ML-r2SCAN meta-GGA gives MgZnCd2S4 [P1] an electron effective mass of 0.22 m_e.
ML-r²SCAN+rVV10 gives Si₀.₆B₀.₃₁Li₀.₀₉O₁.₇₁ glass (remark: a learned potential made the glass) a Young's modulus of 51 GPa.
ML-r2SCAN meta-GGA gives Li9La3In5Cu39 [I-4] an estimated band gap of 0.0 eV.
ML-r²SCAN+rVV10 predicts that In₀.₅₃Sn₀.₃₃Ge₀.₁₄O₁.₇₃₅ glass (remark: a learned potential made the glass) has a density of 6.5 g/cm³.
ML-r²SCAN+rVV10 predicts that single-layer WS₂/VTe₂ has a unrelaxed work of separation of 0.3 J/m².
ML-r2SCAN meta-GGA predicts that hexagonal Lu₅Sn₃B [P6₃/mcm] has a resistivity at 300 K of 88 μΩ cm.
ML-r²SCAN+rVV10 with HSE06 band edges gives substitutional S in triclinic P (phosphorus) [P1̄] (remark: further charges may be stable) a transition level above valence band (0/-1) of 1.7 eV.
ML-r2SCAN meta-GGA predicts that tetragonal CsV₂OZn₂ [P4/mmm] has a formation energy of -0.7 eV/atom.
ML-r2SCAN meta-GGA predicts that the (101̄) monoclinic Ti₅WO₁₃ surface [P2/m] has an ionization potential of 7.7 eV.
ML-r2SCAN meta-GGA gives the RhTe/ZnO(0001̄) contact an interface energy of 1.1 J/m².
ML-r²SCAN+rVV10 gives a film of InP(100) on CaCO₃(101̄4) (remark: this method failed a lab check) a work of separation of 0.6 J/m².
ML-r²SCAN+rVV10 predicts that a film of HfSi(110) on ZnGeAs₂(101), fit 2 (remark: this method failed a lab check) has a work of separation of 1.6 J/m².
ML-r²SCAN+rVV10 gives orthorhombic Rb₂CrS₄ [Pnma] (evaluated at temperature T = 300 K) an isotopically pure lattice thermal conductivity of 0.5 W/(m K).
ML-r2SCAN meta-GGA predicts that NbTe2 on SiGe(001) has an interface energy of 0.9 J/m².
ML-r2SCAN meta-GGA gives the (100) cubic LiMg₃Ni₂ surface [Fd3̄m] a work function of 3.5 eV.
ML-HSE06 hybrid DFT gives monoclinic BaNb₃O₇N [Cm] an estimated band gap of 2.7 eV.
ML-r2SCAN meta-GGA predicts that monoclinic NaMoO₃F [P2₁/m] has an electronic permittivity of 3.1.
an ML model of a calculation of effective masses (r²SCAN on HSE06's structure, without spin-orbit coupling) gives orthorhombic Ca₂WO₅ [Pnma] a mean hole mass of 3 mₑ.
ML-r²SCAN+rVV10 predicts that amorphous Si39B26Ti18Hf17 oxide (remark: a learned potential made the glass) has a Young's modulus of 66 GPa.
ML-r²SCAN with HSE06 band edges predicts that interstitial O in triclinic CuZrO₃ (copper zirconate) [P1̄] (remark: further charges may be stable) has a transition level above valence band (0/-1) of 1.7 eV.
ML-HSEsol predicts that trigonal GdScO₃ (gadolinium scandate) [P3] has an estimated band gap of 5.9 eV.
ML-HSE06 hybrid DFT predicts that orthorhombic Sr₂Sb₂O₅ [Pnma] has an estimated band gap of 3.2 eV.
ML-HSE06 hybrid DFT gives orthorhombic Hg₂SiO₄ [Pnma] an estimated band gap of 2.3 eV.
ML-r²SCAN+U+rVV10 on a learned potential's paths gives Cl vacancy (V_Cl) diffusion in orthorhombic MgNiCl₄ [Imma] (ion charge: -1, path: the easiest) a migration barrier of 0.9 eV.